We used a machine-learned model to estimate what the named method would give for every value below; these are not calculations or measurements. Some random noise has been added.

Our ML-r²SCAN estimate of the relaxed separation work (lower of the values for leaving the impurity on the film or on the substrate) for ruthenium(0001) on Si-terminated lanthanum oxyorthosilicate (010) with Zr impurities at 1.3e15 cm⁻² trapped beneath the film (remark: not checked against measurements) is 1.67 J m⁻².
Modelling beryllium(0001) on magnesium fluoride (101) with Mg at a dose of 1.2e15 cm^-2 between them (remark: this method failed a lab check: a work of adhesion's change between two substrates) with ML-r2SCAN+rVV10, one finds that the relaxed work of adhesion is about 0.70 J m⁻².
The value we adopt for the ML-r²SCAN interface segregation energy (lowest-energy interface site minus semiconductor bulk site) of interstitial O placed at the La0.9Ga0.1O1.5-on-SiGe(100) interface (remark: an idealized interface; a learned potential made the glass) is -0.5 eV.
Method: ML-r2SCAN+rVV10; property: relaxed separation work; structure: the iridium(111)/zinc metatitanate (0001) interface with O at a coverage of 1/2 ML (remark: this method failed a lab check: a work of adhesion's change between two substrates); value: 0.61 J m⁻².
Note that the ML-HSE binding energy (separated minus paired, all defects neutral) for a defect pair in ML molybdenum diselenide with Na substituting for Mo next to an adsorbed W atom is 5.75 eV.
Turning to one Al atom in place of a host Ge atom at the interface between lanthanum and germanium(100) (remark: an idealized interface), the ML-r²SCAN dopant segregation energy amounts to -0.75 eV.
